Output of a DFT surrogate for known or invented materials

Task: estimate the ML-r2SCAN meta-GGA result for MgBe3Te4 (Cm).
Answer: size of hydrostatic d 0.38 pC/N

Q: What does ML-r2SCAN meta-GGA give for CuScNiS2 (Cmc21)?
A: The size of hydrostatic d is 1.63 pC/N.

Task: estimate the ML-r2SCAN meta-GGA result for monoclinic H3P11 (Cm, #8).
Answer: size of hydrostatic d 3.81 pC/N

Task: estimate the ML-r2SCAN meta-GGA result for tetragonal MgAsBiO4 (I-4, #82).
Answer: size of hydrostatic d 1.91 pC/N

Task: estimate the ML-r2SCAN+rVV10 and r2SCAN result for Be3Al2P4 (I-42m).
Answer: size of hydrostatic d 0.02 pC/N

Q: What does ML-r2SCAN meta-GGA give for orthorhombic AlCaON (Pca2_1, #29)?
A: The size of hydrostatic d is 2.35 pC/N.

Q: What does ML-r2SCAN meta-GGA give for rhombohedral Pr4Sr3O9 (R3, #146)?
A: The size of hydrostatic d is 3.00 pC/N.

Q: What does ML-r2SCAN+U and HSE06 give for monoclinic Fe2ZnSiO4 (Cm, #8)?
A: The size of hydrostatic d is 3.42 pC/N.

Q: What does ML-r2SCAN+rVV10 and r2SCAN give for Al7GaP8 (F-43m)?
A: The size of hydrostatic d is 0.00 pC/N.

Q: What does ML-r2SCAN meta-GGA give for orthorhombic InTbSe3 (Pna2_1, #33)?
A: The size of hydrostatic d is 1.71 pC/N.

Task: estimate the ML-r2SCAN meta-GGA result for rhombohedral Cd2BeSe3 (R32, #155).
Answer: size of hydrostatic d 0.20 pC/N

Task: estimate the ML-r2SCAN meta-GGA result for LaY3Sc4O12 (Pm).
Answer: size of hydrostatic d 0.85 pC/N

Q: What does ML-r2SCAN meta-GGA give for orthorhombic Be4Pb2O9H2 (Cmc2_1, #36)?
A: The size of hydrostatic d is 5.99 pC/N.

Q: What does ML-r2SCAN meta-GGA give for Be4Ir2O7(OH)2 (Cmc21)?
A: The size of hydrostatic d is 4.03 pC/N.

Task: estimate the ML-r2SCAN+rVV10 and HSE06 result for orthorhombic ZnO4F2 (Pca2_1, #29).
Answer: size of hydrostatic d 1.62 pC/N

Task: estimate the ML-r2SCAN+rVV10 and r2SCAN result for monoclinic AlCd2AgSe2O2 (Cm, #8).
Answer: size of hydrostatic d 4.22 pC/N

Q: What does ML-r2SCAN+rVV10 and r2SCAN give for rhombohedral AlMgAsTe (R3m, #160)?
A: The size of hydrostatic d is 0.26 pC/N.

Q: What does ML-r2SCAN meta-GGA give for monoclinic Nb3S7F (Cm, #8)?
A: The size of hydrostatic d is 5.48 pC/N.

Q: What does ML-r2SCAN meta-GGA give for orthorhombic RhSbTe (P222_1, #17)?
A: The size of hydrostatic d is 0.05 pC/N.

Q: What does ML-r2SCAN+rVV10 and r2SCAN give for triclinic CaAs2S4 (P1, #1)?
A: The size of hydrostatic d is 15.76 pC/N.

Task: estimate the ML-r2SCAN meta-GGA result for cubic RhHfSb (F-43m, #216).
Answer: size of hydrostatic d 0.02 pC/N

Q: What does ML-r2SCAN meta-GGA give for tetragonal LiGeBiO4 (I-4, #82)?
A: The size of hydrostatic d is 0.29 pC/N.

Q: What does ML-r2SCAN+rVV10 and r2SCAN give for orthorhombic TmRbSiS4 (P2_12_12_1, #19)?
A: The size of hydrostatic d is 0.05 pC/N.

Task: estimate the ML-r2SCAN+U and HSE06 result for trigonal AlInMnF6 (P312, #149).
Answer: size of hydrostatic d 0.10 pC/N